Estimated by a model fitted to DFT

{"formula": "CdTe", "sg": "F-43m", "case": "B migration by the vacancy mechanism, zinc-blende, on Cd's site, paired with a vacancy of Cd, charge -1", "xc": "ML-estimated HSE06", "migration barrier [eV]": 2.09}
{"formula": "SiC", "sg": "F-43m", "case": "migration of interstitial Co, 3C, charge 0", "xc": "ML-estimated r2SCAN", "migration barrier [eV]": 1.85}
{"formula": "MgO", "sg": "Fm-3m", "case": "migration of interstitial As, rock-salt, charge +5", "xc": "ML-estimated HSE06", "migration energy [eV]": 3.16}
{"formula": "HfO2", "case": "interstitially diffusing Cd in charge state 0, monoclinic", "xc": "ML-estimated r2SCAN", "migration enthalpy [eV]": 2.2}
{"formula": "tetragonal ZrO2", "case": "N_int with charge -1", "xc": "ML-estimated r2SCAN", "migration barrier [eV]": 1.11}
{"formula": "AlAs", "case": "interstitial Ni atoms [+1], zinc-blende", "xc": "ML-r2SCAN", "activation energy for migration [eV]": 0.33}
{"formula": "InP", "sg": "F-43m", "case": "0 state of Ni in interstitial configuration, zinc-blende", "xc": "ML-predicted HSE06", "kinetic barrier to long-range diffusion [eV]": 0.72}
{"formula": "BAs", "sg": "F-43m", "case": "-1 state of interstitial H, zinc-blende", "xc": "surrogate HSE06", "migration energy [eV]": 1.13}
{"formula": "Ga2O3", "sg": "C2/m", "case": "interstitial Sb diffusion, β-phase, charge +1", "xc": "ML-estimated r2SCAN", "migration enthalpy [eV]": 0.55}
{"formula": "fluorite CaF2", "case": "Ba_i^+2", "xc": "estimated r2SCAN", "kinetic barrier to long-range diffusion [eV]": 2.46}
{"formula": "YOF", "sg": "R-3m", "case": "migration of interstitial N, rhombohedral, charge -1", "xc": "ML-HSE06", "diffusion barrier [eV]": 1.9}
{"formula": "zinc blende GaSb", "case": "diffusion of interstitial vanadium, q = +2", "xc": "estimated r2SCAN", "migration barrier [eV]": 1.22}
{"formula": "TiC", "sg": "Fm-3m", "case": "vacancy-mediated Mg diffusion, rock-salt, on Ti's site, paired with a vacancy of Ti", "xc": "estimated r2SCAN", "long-range migration barrier [eV]": 4.9}
{"formula": "hexagonal La2O3", "case": "+2 state of Pd in interstitial configuration", "xc": "ML-predicted r2SCAN", "long-range migration barrier [eV]": 1.43}
{"formula": "germanium", "case": "P on the Ge site paired with a Ge vacancy in the 0 charge state", "xc": "ML-estimated r2SCAN", "hopping barrier for long-range diffusion [eV]": 1.37}
{"formula": "GaAs", "case": "Cr_i in the +2 charge state, zinc-blende", "xc": "surrogate r2SCAN", "diffusion barrier [eV]": 0.72}
{"formula": "GaN", "sg": "P63mc", "case": "N-site As with an adjacent N vacancy carrying total charge -1, wurtzite", "xc": "estimated r2SCAN", "rate-limiting migration barrier [eV]": 4.23}
{"formula": "YF3", "case": "+1 state of interstitial N, orthorhombic", "xc": "surrogate HSE06", "activation energy for migration [eV]": 1.2}
{"formula": "CoSi2", "sg": "Fm-3m", "case": "Be migration by the vacancy mechanism, fluorite-type, on Si's site, paired with a vacancy of Si", "xc": "ML-r2SCAN", "energy barrier for diffusion (excluding formation) [eV]": 1.97}
{"formula": "C", "sg": "Fd-3m", "case": "vacancy-mediated Ti diffusion, diamond-cubic, on C's site, paired with a vacancy of C, charge -1", "xc": "ML-estimated r2SCAN", "activation energy for migration [eV]": 7.23}
{"formula": "Al2O3", "sg": "R-3c", "case": "Au interstitial carrying total charge +3, corundum", "xc": "estimated r2SCAN", "long-range migration barrier [eV]": 2.8}
{"formula": "NiSi", "sg": "Pnma", "case": "Te migration by the vacancy mechanism, orthorhombic, on Ni's site, paired with a vacancy of Ni", "xc": "ML-estimated r2SCAN", "kinetic barrier to long-range diffusion [eV]": 2.39}
{"formula": "Ag", "sg": "Fm-3m", "case": "Mo migration by the vacancy mechanism, fcc, on Ag's site, paired with a vacancy of Ag", "xc": "surrogate r2SCAN", "kinetic barrier to long-range diffusion [eV]": 0.71}
{"formula": "HfSiO4", "case": "+1 state of N(i), zircon-type", "xc": "ML-predicted r2SCAN", "activation energy for migration [eV]": 1.62}
{"formula": "fluorite-type NiSi2", "case": "Na_Ni bound to a nearest-neighbour Ni vacancy", "xc": "ML-predicted r2SCAN", "migration enthalpy [eV]": 3.59}
{"formula": "Sc2O3", "sg": "Ia-3", "case": "-1 state of B in interstitial configuration, bixbyite", "xc": "ML-estimated r2SCAN", "diffusion barrier [eV]": 2.09}
{"formula": "TiO2", "sg": "I41/amd", "case": "+1 state of Ni in interstitial configuration, anatase", "xc": "ML-predicted HSE06", "migration energy [eV]": 0.77}
{"formula": "SnO", "sg": "P4/nmm", "case": "Te migration by the vacancy mechanism, tetragonal, on O's site, paired with a vacancy of O, charge +2", "xc": "ML-predicted r2SCAN", "migration barrier [eV]": 1.87}
{"formula": "garnet Y3Al5O12", "case": "S interstitial, q = 0", "xc": "estimated HSE06", "energy barrier for diffusion (excluding formation) [eV]": 0.93}
{"formula": "BeO", "case": "mobile interstitial Ge in charge state +4, wurtzite", "xc": "ML-predicted r2SCAN", "hopping barrier for long-range diffusion [eV]": 2.84}
{"formula": "TiN", "sg": "Fm-3m", "case": "vacancy-mediated indium diffusion, rock-salt, on N's site, paired with a vacancy of N", "xc": "ML-predicted r2SCAN", "migration barrier [eV]": 4.61}
{"formula": "wurtzite ZnO", "case": "P in interstitial configuration in charge state +1", "xc": "surrogate r2SCAN", "energy barrier for diffusion (excluding formation) [eV]": 0.99}